Surrogate-model predictions

formula	symmetry	case	method	remark	result
4H-SiC	P63mc	F_C-Ge_C pair	ML-HSE06	shallow levels aren't counted	transition level above valence band (+1/0) 2.77 eV
α-GaN	-	nearest-neighbour pair of Y occupying one Ga site and P at a site normally held by N	estimated HSE06	shallow levels aren't counted	transition level above valence band (+4/+1) 0.13 eV
o-HfO2	Pca21	nearest-neighbour pair of Lu substituting for Hf and Ta occupying one Hf site	estimated HSE06	shallow levels aren't counted	-2/-3 ionization level above the VBM 5.38 eV
monoclinic ZrO2	-	first-neighbour pair formed by F occupying one O site and B occupying one Zr site	surrogate HSE06	shallow levels aren't counted	transition level above valence band (+1/0) 0.77 eV